Rough figures, taken from calculations and perturbed at random

Compound, Symmetry, System, Functional, Remark, Result
Al2O3, -, "N_i^-3, corundum", approximate r2SCAN, -, migration barrier (in all three dimensions) 2.37 eV
α-quartz SiO2, -, nearest-neighbor pair of a Cu interstitial and a Mg_Si substitution, approximate HSE06, Mg_Si–Cu_i(+1) can rearrange into a lower defect; Mg_Si–Cu_i can rearrange into a lower defect, ε(+2/+1) above the valence band maximum 0.55 eV
cubic In2O3, -, Sn_In-O_i complex, approximate HSE06, -, +1/-1 thermodynamic level below the CBM 0.75 eV
HfO2, Pca21, N on the O site paired with Si substituting for Hf, approximate HSE06, N_O–Si_Hf(-6) may not be converged; some electrons of N_O–Si_Hf(-6) may be the host's own, pair binding energy for a Fermi level at the conduction band's bottom 0.23 eV